Estimates, from a fitted model

-- ML-estimated elastic stiffness c_11 of B2HoRh2Si is 296 gigapascals
-- ML-estimated elastic stiffness c_11 of Ni0.96Zn0.04O2H2 is 156 gigapascals